At the ML-r2SCAN meta-GGA level, a Cd3Ni/amorphous HfSiO4 stack (remark: a learned potential made the glass) shows an unrelaxed W_sep of 0.35 J/m^2.